Task: estimate the ML-r2SCAN+rVV10 result for NaAlZr2N4 (Cmcm).
Answer: valence-band separation E_v1 − E_v2 0.04 eV

Task: estimate the ML-r2SCAN+rVV10 result for cubic cesium strontium platinum bromide (Cs2SrPtBr6) (Fm-3m, No. 225).
Answer: valence-band separation E_v1 − E_v2 0.00 eV

Task: estimate the ML-DFT-r2SCAN result for KLi2AsS3 (P-1).
Answer: valence-band separation E_v1 − E_v2 0.09 eV

Q: What does ML-DFT-r2SCAN give for orthorhombic holmium scandium gallium oxide (Ho3Sc2Ga3O12) (Amm2, No. 38)?
A: The valence-band separation E_v1 − E_v2 is 0.00 eV.